Surrogate-model predictions

SiC (space group F-43m), W migration by the interstitial mechanism, 3C, charge +4 by estimated HSE => migration barrier 2.97 eV